# Machine-learning estimates for materials that may not exist

With ML-DFT (r2SCAN), we obtain for Cu₃Pd₅SeS₁₀ in R3̄, no. 148 a plasma frequency of 1.98 eV.
With ML-DFT (r2SCAN), we obtain for VAu₄Al in C2/m, no. 12 a plasma frequency of 3.46 eV.
Calculations on Pd₂InSn₃(101) in Pcca, no. 54 with ML-DFT (r2SCAN) yield a work function of 4.36 eV.
Calculations on Pm3̄m YMg(100) deposited on P4̄3m Cu₃NbS₄(100) with ML-r²SCAN+rVV10 with HSE06 band edges (remark: this method failed a lab check) yield an electron barrier of 0.79 eV.
With ML-r²SCAN+rVV10, we obtain for amorphous Hf54Al24Si22 oxynitride with 14% N (remark: a learned potential made the glass) a formation energy of -3.13 eV/atom.
With ML-DFT (r2SCAN), we obtain for neutral V_{Hf} in HfAs in P6̄m2, no. 187 (Hf-rich) a formation energy of 2.37 eV.
Calculations on Cr₂SbTe₃ in Pm, no. 6 with ML-DFT (r2SCAN) yield a predicted band gap of 0.00 eV.
Calculations on TmP5 in P21/m with ML-DFT (r2SCAN) yield a shear modulus of 48.7 GPa.